ML-r2SCAN meta-GGA predicts that intermetallic LaLi₂ (space group I4₁/amd, no. 141) has a Debye temp. of 211 K.
ML-r2SCAN+rVV10 gives O₃Sc₃Se (space group F222, no. 22) a Debye temp. of 507 K.
ML-r2SCAN meta-GGA predicts that intermetallic PtCa (space group R-3m, no. 166) has a Debye temp. of 206 K.
ML-r2SCAN meta-GGA gives niobium vanadium copper germanide (NbVCu₂Ge₄) (space group P4mm, no. 99) a Debye temp. of 447 K.